tetragonal BiPO$_3$ [P4$_2$]
functional: ML-GW (G₀W₀@HSE06)
predicted energy band gap: 3.6 eV

monoclinic GaZnF$_5$ [C2/c]
functional: ML-HSEsol
predicted energy band gap: 6.8 eV

monoclinic Tl$_3$NbScBr$_9$ [C2]
functional: ML-hybrid DFT (HSE06)
predicted energy band gap: 1.5 eV

Li2MgB2S5 [P21]
functional: ML-DD-r²SCANH
predicted energy band gap: 5.1 eV

Ti3In4C6 [R-3m]
functional: ML-hybrid DFT (HSE06)
predicted energy band gap: 0.0 eV

monoclinic LuEr$_3$Ho$_3$DyBa$_8$O$_{16}$ [P2/m]
functional: ML-hybrid DFT (HSE06)
remark: 4f levels left out
predicted energy band gap: 0.0 eV

trigonal In$_2$HgTe$_2$ [P$\bar{3}$m1]
functional: ML-hybrid DFT (HSE06)
predicted energy band gap: 0.0 eV

orthorhombic ZnLa$_7$P$_2$ [Pmc2$_1$]
functional: ML-hybrid DFT (HSE06)
predicted energy band gap: 0.0 eV

tetragonal C$_7$H$_4$CuNS$_2$ [I$\bar{4}$]
functional: ML-hybrid DFT (HSE06)
predicted energy band gap: 2.6 eV

Ba2NbN3 [C2/c]
functional: ML-hybrid DFT (HSE06)
predicted energy band gap: 3.0 eV

Sr24Mg7PtO32 [Fmmm]
functional: ML-PBE0
predicted energy band gap: 3.6 eV

monoclinic PuAgBa$_2$O$_6$ [C2/m]
functional: ML-hybrid DFT (HSE06)
predicted energy band gap: 2.2 eV